A fitted model's guesses for known or invented materials (not calculations):

| crystal | space group | system | theory | remark | result |
|---|---|---|---|---|---|
| amorphous Si89Ba8P3 oxynitride with 79% N | - | - | ML-r²SCAN+rVV10 | a learned potential made the glass | formation energy -1.44 eV/atom |
| amorphous Ni53B39La8 oxynitride with 18% N | - | - | ML-r²SCAN+rVV10 | a learned potential made the glass | formation energy -1.89 eV/atom |
| NbPd3 (001) [I4/mmm]/CeO2 (111) [Fm-3m] | - | - | ML-r²SCAN+rVV10 with HSE06 band edges | this method failed a lab check | electron barrier 0.73 eV |
| non-crystalline Te63Hf25Sb12 | - | - | ML-r²SCAN+rVV10 | a learned potential made the glass | formation energy -0.49 eV/atom |
| tetragonal BeAg2SiSe4 | I-4 | - | ML-hybrid DFT (HSE06) | - | static permittivity 8.7 |
| tetragonal Zn4Ni9Ba | I4/mcm | - | ML-DFT (r2SCAN) | - | phonon-limited resistivity at 300 K 24.2 μΩ cm |
| α-In2Se3 monolayer (tetrahedral In down) contacted by RuO2 (110) | - | - | ML-r²SCAN+rVV10 with HSE06 band edges | this method failed a lab check | electron barrier 0.96 eV |
| orthorhombic V2BeO6 | C2221 | (310)-oriented surface, from the bulk band edges | ML-DFT (r2SCAN) | - | ionization energy 9.03 eV |
| hexagonal IrCoMn6 | P-6m2 | - | ML-DFT (r2SCAN) | - | predicted band gap 0.00 eV |
| trigonal Be15PbO16 | P3 | (10-10)-oriented surface | an ML model of the study of adsorption in HSE06+D4 (starting from r²SCAN's structures) | - | adsorption energy of H2O by HSE06+D4 -1.31 eV |
| TlAgTe | Pnma | (100) surface, from the bulk band edges | ML-DFT (r2SCAN) | - | ionization energy 3.99 eV |
| orthorhombic Hf3O7 | Immm | - | ML-DFT (r2SCAN) | - | static permittivity 19.9 |
| BaInGaO4 | I-4 | - | ML-hybrid DFT (HSE06) | - | electronic permittivity 3.19 |
| orthorhombic barium tetraborate (BaB4O7) | Pmn21 | - | ML-DFT (r2SCAN) | - | electronic permittivity 3.11 |
| tetragonal europium oxychloride (EuOCl) | P4/nmm | chlorine vacancy diffusion, path: the easiest | ML-r²SCAN+rVV10 on a learned potential's paths | - | migration barrier 0.57 eV |
| monolayer PtTe2 on Os(10-10) | - | - | ML-r²SCAN+rVV10 | - | unrelaxed work of separation 2.29 J/m² |
| ZrSi (210)–Tl (0001) interface | - | - | ML-r²SCAN+rVV10 | this method failed a lab check | work of separation 1.27 J/m² |
| orthorhombic Ru3Cu21FeGa10Ba3 | Pmmm | - | ML-DFT (r2SCAN) | - | shear modulus 43.9 GPa |
| LaMnIn | P-62m | In and La on each other's sites, charge: 0 | ML-DFT (r2SCAN) | - | energy to exchange two nearby atoms 1.71 eV |
| triclinic Sc3LaAsBrO9 | P-1 | - | ML-r²SCAN+rVV10 | without LO-TO splitting | top optical phonon 808 cm-1 |
| non-crystalline SiO2-Y2O3-MgO (molar ratio 92.1:4.7:3.1) | - | - | ML-hybrid DFT (HSE06) | a learned potential made the glass | predicted gap with tail states 6.04 eV |
| Ho (0001) [P63/mmc] on top of PtF4 (010) [Fdd2] | - | - | ML-r²SCAN+rVV10 | this method failed a lab check | work of separation 6.96 J/m² |
| Zr3N4 | I-43d | - | ML-DFT (r2SCAN) | - | electronic permittivity 11.3 |
| orthorhombic Pd9Ni4CoCa2Li | Pmmm | - | ML-DFT (PBEsol) | - | phonon-limited resistivity at 300 K 12.3 μΩ cm |